Task: estimate the ML-DFT (r2SCAN) result for orthorhombic Y$_{2}$Zn$_{3}$Si$_{5}$ in Ibam, no. 72.
Answer: predicted bandgap energy 0.00 eV

Q: What does ML-DFT (r2SCAN) give for orthorhombic InWN$_{3}$ in I2$_{1}$2$_{1}$2$_{1}$, no. 24?
A: The predicted bandgap energy is 1.57 eV.